Properties predicted by machine learning:

With ML-r²SCAN+rVV10 with HSE06 band edges, we obtain for Pm-3m ScPt(110) on Pmn21 Cu2MgSiSe4(110) (remark: this method failed a lab check) an electron barrier of 0.83 eV. Calculations on P63/mmc Ti2AlC(0001) on Fd-3m N(100) with ML-r²SCAN+rVV10 with HSE06 band edges (remark: this method failed a lab check) yield an electron barrier of 2.84 eV.